Machine-learning estimates, not calculations

Formula, Symmetry, System, Method, Remark, Result
bixbyite Sc₂O₃, -, pair made of a nitrogen substitutional on oxygen and a zinc substitutional on scandium, estimated HSE06, shallow levels aren't counted, trap level Et − Ev (2+/1+) 2.03 eV
rhombohedral LiTaO₃, R3c, "diffusion of interstitial tungsten, 2+ charge state", ML-estimated r2SCAN, -, migration barrier 2.03 eV
Si2N2O, Cmc21, B on Si's site next to O on N's site, ML-HSE06, shallow levels aren't counted, trap level Et − Ev (0/2−) 6 eV
beta-Ga2O3, C2/m, F on O's site next to Mo on Ga's site, surrogate HSE06, -, pair binding energy (positive = bound) for (F_O-Mo_Ga) (q = +4) formed from F_O (q = +1) + Mo_Ga (q = +3) -1.34 eV
diamond-cubic C, Fd-3m, "diffusion of interstitial niobium, neutral charge state", ML-estimated r2SCAN, -, migration barrier 2.89 eV
monoclinic HfO₂, P2₁/c, pair made of a silver substitutional on hafnium and a tantalum substitutional on hafnium, estimated HSE06, shallow levels aren't counted, trap level Et − Ev (1−/2−) 1.79 eV
corundum Al₂O₃, R-3c, "diffusion of interstitial zirconium, neutral charge state", ML-predicted r2SCAN, -, migration barrier 2.31 eV
InGaZnO₄, P2/m, "pair made of an aluminum substitutional on zinc and a manganese substitutional on gallium, ordered alloy", ML-estimated HSE06, shallow levels aren't counted, trap level Et − Ev (3+/2+) 0.02 eV